Surrogate-model predictions

{"compound": "ThNi₂(0001) with a Mo₃Ge(111) overlayer", "method": "ML-predicted r2SCAN+rVV10", "work of separation [J/m²]": 5.08}
{"compound": "Sr(001) in contact with B-type pentoxide-type Ta₂O₅(100)", "method": "ML-predicted r2SCAN+rVV10", "remark": "this method failed a lab check: a work of adhesion's change between two substrates", "work of separation [J/m²]": 1.28}
{"compound": "Li₂Te(111) with a Bi₂GeO₅(100) overlayer", "method": "ML-predicted r2SCAN+rVV10", "work of separation [J/m²]": 0.74}
{"compound": "Ta₂B(211) with an YSb(100) overlayer", "method": "ML-predicted r2SCAN+rVV10", "work of separation [J/m²]": 2.41}
{"compound": "Cu₂HgSiS₄(010) with a Nb₃Pt(111) overlayer", "method": "ML-predicted r2SCAN+rVV10", "remark": "this method failed a lab check: work of separation", "work of separation [J/m²]": 2.81}
{"compound": "ThSe(100) with a PdCoO₂(0001) overlayer", "method": "ML-predicted r2SCAN+rVV10", "work of separation [J/m²]": 4.73}
{"compound": "P4/nmm BaHCl(101) on C2/c CaAl4O7(100)", "method": "ML-predicted r2SCAN+rVV10", "work of separation [J/m²]": 0.56}
{"compound": "NaHoS₂(10-14) with a Sc₅Ge₃(10-10) overlayer", "method": "ML-predicted r2SCAN+rVV10", "remark": "this method failed a lab check: work of separation", "work of separation [J/m²]": 1.5}